Estimated by a model fitted to DFT

Within estimated r²SCAN+rVV10, Ta2O5(110) covered by Sr(001) (remark: this method failed a lab check: a work of adhesion's change between two substrates) is found to have a work of separation of 1.84 J/m^2.